Machine-learning estimates, not calculations

1. 4H-silicon carbide, complex of a scandium dopant on a silicon site and interstitial potassium: ML-estimated HSE06 complex binding energy (energy released on pairing) for (Sc(Si)–K(i))^+1 formed from Sc(Si)^0 + K(i)^+1 0.49 eV
2. HfO2 (Pca21), Te on O's site next to interstitial O: estimated HSE06 (remark: shallow levels aren't counted) transition level ε(+2/0) measured from the VBM 2.21 eV
3. bixbyite indium sesquioxide, complex of a potassium dopant on an indium site and a nickel dopant on an indium site: estimated HSE06 complex binding energy (energy released on pairing) for (K(In)–Ni(In))^-1 formed from K(In)^-1 + Ni(In)^0 1.24 eV
4. WSe2 (P63/mmc), Sb migration by the interstitial mechanism, bulk 2H, charge 0: ML-estimated r2SCAN migration barrier 0.94 eV